Neural-network predictions for known or invented materials.

ML-DFT (r2SCAN) run on VBa2N3 [C2/c] finished: static dielectric constant ε_0 = 21
ML-DFT (r2SCAN) run on Pt2Pd2Ni [I4/mmm] finished: shear modulus G = 79 GPa
ML-DFT (r2SCAN) run on Os3Pt [I4/mmm], (101) surface finished: surface energy σ = 3.1 J m⁻²
ML-r²SCAN with HSE06's shift run on amorphous Sn16S75Se9 (remark: a learned potential made the glass; this method failed a lab check) finished: estimated optical band gap (Tauc) = 1.6 eV
ML-r²SCAN+U run on Ti2Fe2In3BaO12 [P4/mmm], neutral missing O atom (VO), O-rich growth conditions finished: E_form = 3.7 eV
ML-DFT (r2SCAN) run on Pd2GdSi2 [I4/mmm], (100)-oriented surface finished: WF = 4.1 eV
ML-DFT (r2SCAN) run on Ti4Ra5N8 [I4/m] finished: bulk resistivity at room temperature = 99 μΩ-cm
ML-DFT (r2SCAN) run on Hf9W4Fe [P63/mmc], (10-11) surface finished: surface energy σ = 2.4 J m⁻²
ML-DFT (r2SCAN) run on ZrO2/largely disordered Au3Ca interface, with 2 interfacial O atoms per nm² (remark: a learned potential made the glass; this method failed a lab check) finished: effective work function = 4.5 eV
ML-HSE06 + spin-orbit coupling run on interface of Si1−xGex (x = 0.875) with In0.4375Al0.25Ga0.3125As0.4375P0.5625, pseudomorphic on Si0.875Ge0.125(001) (remark: this method failed a lab check) finished: barrier height for electrons going from Si0.125Ge0.875 to In0.4375Al0.25Ga0.3125As0.4375P0.5625 = 0.0 eV
ML-r²SCAN+rVV10 run on C3H12F3Ba [Pnma] finished: m_h* = 10 m_e
ML-DFT (r2SCAN) run on Ti4InN3 [P63/mmc], neutral missing N atom (VN), N-rich growth conditions finished: E_form = 3.6 eV
ML-HSE06 + spin-orbit coupling run on interface of InAs1−xSbx (x = 0.0625) with CdTe, pseudomorphic on CdSe0.375Te0.625(110) (remark: this method failed a lab check) finished: barrier height for electrons going from InAs0.9375Sb0.0625 to CdTe = 1.3 eV
ML-DFT (r2SCAN) run on Mo7NiBa24O48 [P1], (010)-oriented surface, from the bulk band edges finished: ionization energy = 3.4 eV
ML-DFT (r2SCAN) run on PtZnCl6 [C2221] finished: enthalpy of formation = -0.9 eV/atom
ML-r²SCAN+rVV10 with HSE06 band edges run on Hf(0001)–ZrO2-ended BaZrO3(001) (cubic perovskite structure) interface finished: n-type SBH = 0.6 eV